Machine-learning estimates, not calculations

Task: estimate the estimated HSE06 result for a nearest-neighbor pair of an extra, interstitial Na atom and Sn at a Hf site in ferroelectric orthorhombic HfO2.
Answer: charge-conserving binding energy for Sn_Hf(0) + Na_i(+1) → Sn_Hf–Na_i(+1) 0.2 eV

Q: What does ML-HSE06 give for the 1NN complex of substitutional Zn on the C site with an interstitial Li atom in 3C-SiC?
A: The neutral complex dissociation energy is 2.37 eV.

Task: estimate the estimated HSE06 result for a single Re atom replacing Al with Ti on the Al sublattice as its nearest neighbour in α-Al2O3.
Answer: complex binding energy for total charge 0 0.54 eV

Q: What does ML-HSE06 give for the 1NN complex of a single Be atom replacing Ga with substitutional Hf on the Ga site in wurtzite GaN?
A: The pair binding energy for a Fermi level at the conduction band's bottom is 0.59 eV.